Values estimated by a neural network for materials that may not exist (not simulated directly):

With ML-r2SCAN+D3, we obtain for amorphous Sb11Ga13Te50Se26 (remark: a learned potential made the glass) a formation energy of -0.14 eV/atom. Calculations on Te on As's site in CaGa2As2 (R-3m) with ML-HSE06 (remark: further charges may be stable) yield a transition level above valence band (+1/0) of 0.38 eV.